Y2O2S in P63/mmc, O_{S}, in the growth that favours it most | ML-r²SCAN with HSE06 band edges (remark: further charges may be stable) | formation energy with Fermi level in mid gap 1.16 eV
Al0.125Ga0.875N/In0.1875Al0.8125N on Al0.1875Ga0.8125N(0001) | ML-HSE06 + spin-orbit coupling (remark: this method failed a lab check) | electron barrier from the first layer into the second 0.16 eV